{"formula": "Y2Sb2Te3Se3", "sg": "R3m", "xc": "ML-r2SCAN+rVV10", "conduction-band effective mass [m0]": 0.42}